Estimates, from a fitted model

Table. ML-estimated lattice thermal conductivity [W/(m K)].
SrBi2.04As0.1Pd0.72 | 0.72
neodymium cobalt arsenide (NdCo2As2) | 5.8
strontium aluminum phosphide (Sr3Al2P4) | 2.0
barium aluminum indium antimonide (Ba9AlIn5Sb12) | 0.66
barium calcium manganese antimonide (Ba0.644Ca0.276Mn4Sb12.04) | 1.2
PPb0.97Mg0.03Se3 | 0.59
SrTe2Na2 | 2.3
NdPd2Ge2 | 3.7
GeP7Pt3 | 17
Rb2GeSb2 | 0.71
ZnB2S4 | 12
cobalt platinum telluride (CoPt2Te) | 2.6
Cu2GeSe2S | 2.7
Hf0.5Lu0.5PdTl (F-43m) | 2.0
In3AgTe4Se | 1.1
yttrium zirconium arsenide (YZrAs) | 8
PrCo1.38Ni0.4As2 | 4.2
strontium silver nitride (SrAgN) | 3.0
potassium tin magnesium selenide (K2SnMgSe4) | 1.0
titanium niobium germanide (TiNbGe) | 14
Cu2Ga0.12Ge0.88Se3 | 2.0
SiBiS3 | 1.8
Dy2SI | 4.2
Sr2Ca3B4Se11 | 0.79